Surrogate-model predictions

P6/mmm SrPd5(10-10) on Pbcn Mo2C(010) / estimated r2SCAN+rVV10 / W<sub>sep</sub>: 3.99 J m⁻²
I4/mmm MoSi2(001) on P63/mmc Hf(10-10) / estimated r2SCAN+rVV10 / W<sub>sep</sub>: 4.26 J m⁻²